A fitted model's guesses for known or invented materials

Pt₅Ir₂Mn₄Li (P4/mmm, no. 123) / ML-DFT-r2SCAN / modulus of elasticity in tension: 245 GPa
ordered AuGe₀.₇₅Si₁.₂₅ (Pc, no. 7) / ML-DFT-r2SCAN / total magnetic moment per atom: 0.00 μB per atom
NMn (Fd3̄m, no. 227) / ML-DFT-r2SCAN / speed of longitudinal sound waves: 6.9 km s⁻¹
Cd2BeO3 (Imm2), at 300 K / ML-DFT-r2SCAN / κ-weighted median phonon speed: 2.4 km s⁻¹
Ca3Ni7Au2 (R-3m) / ML-DFT-r2SCAN / absorptive part ε2 of the complex permittivity for 633 nm light: 17
In₂Cu₂PtPdTa₂ (P4̄m2, no. 115) / ML-DFT-r2SCAN / atomisation energy per atom: 5.0 eV per atom
CaMgAsO₄F (C2/c, no. 15), manganese substitutional on magnesium, growth conditions giving the lowest defect formation energy / ML-r²SCAN with HSE06 band edges (remark: further charges may be stable) / formation energy in the +2 charge state with the Fermi level at the valence band maximum: -4.7 eV
C10H12CoSe2O6S (C2/c) / ML-r²SCAN+rVV10 / splitting between the lowest CB and the next like-spin CB: 0.0 eV